crystal & symmetry & system & method & remark & result \\
\hline
Zr2Pd9Ge & #123 & - & ML-r2SCAN meta-GGA & - & formation energy -0.68 eV per atom \\
ZnO-WO3-ZrO2-SiO2 glass (molar ratio 44:25:19:12) & - & - & ML-r2SCAN+rVV10 & a learned potential made the glass & Young's modulus 71 GPa \\
Sr2CdSi2O7 & #113 & - & ML-r2SCAN meta-GGA & - & electronic permittivity 2.90 \\
Sc9UAs4 & Pm-3n & (211) surface & an ML model of the study of adsorption in HSE06 (starting from r2SCAN's structures) & - & adsorption energy of CO by HSE06 -3.38 eV \\
SrLaAgSe3 & #63 & - & ML-r2SCAN+rVV10 & - & hole mass 1.12 m_e \\
β-Al0.5In0.5GaO3/β-Al1.5In0.25Ga0.25O3 on β-In0.25Ga1.75O3(010) & - & - & an ML model of a dielectric-dependent hybrid+SOC & this method failed a lab check & hole barrier from the first layer into the second 0.37 eV \\
Mg3SeS2 & #71 & selenium-site fluorine (F_Se) & ML-HSE06 hybrid DFT & further charges may be stable & transition level above valence band (0/-1) 3.21 eV \\
Na2HoWO4(PO4) & Ibca & - & ML-r2SCAN meta-GGA & - & formation energy -2.78 eV per atom \\